Estimates only: a machine-learned model predicted what each named method would give, and no value below is a calculation or measurement. Some random noise has been added.

With the ML-DFT (r2SCAN) functional, the dopant segregation energy (positive if the dopant prefers the semiconductor interior to every interface site) for P substituting for Si sitting between the TiNi2Ga (relaxed from COD 1522461) film and the Si(001) surface (remark: an idealized interface) works out to about -0.4 eV.
The ML-hybrid DFT (HSE06) functional places the interstitial-to-cluster binding energy for an extra Ru atom between lattice sites added to a monovacancy with four In substituted in its first shell in Ge (remark: all defects neutral) at 2.46 eV.
The value we adopt for the ML-hybrid DFT (HSE06) binding energy (positive if they attract) (between neutral defects) of a nearest-neighbor Se(O)–Cuᵢ pair in m-hafnium(IV) oxide is 0.5 eV.
We report the ML-hybrid DFT (HSE06) full dissociation energy (cost of separating the cluster into a vacancy and individual dopants, all neutral) for a monovacancy with three Sb and one N substituted in its first shell in diamond cubic silicon as 6.86 eV.
Method: ML-hybrid DFT (HSE06); property: binding energy of the complex (neutral pair from neutral constituents, positive if bound); structure: a defect pair of a Ti interstitial and a Bi-on-Al substitution in wurtzite AlN; value: 1.3 eV.
In the ML-DFT (r2SCAN) description of substitutional Sn at the boundary between SiGe(110) and a film of Al (remark: an idealized interface), the segregation energy (energy change on moving the dopant from inside the semiconductor to its most stable interface site) is -0.2 eV.
Evaluating the work of separation for the Cu(001)/TiSi-ended Ti5Si3(0001) (Mn5Si3 structure) boundary decorated with H at 1/3 monolayer coverage (remark: not checked against measurements) with ML-DFT (r2SCAN) gives about 2.33 J m⁻².
[ML-DFT (r2SCAN)] The relaxed film-substrate work of separation for a layer of W(110) on a substrate of Nb2O5(110) (B-type pentoxide structure) with Cl at a coverage of 0.60 ML sandwiched between them (remark: not checked against measurements) is 0.0 J m⁻².
If ML-DFT (r2SCAN) is used for the V3Ge/Si(001) heterointerface hosting interstitial Al (remark: an idealized interface), the resulting solute segregation energy (energy with the dopant at its preferred interface site less that with it in the semiconductor) is about -0.94 eV.
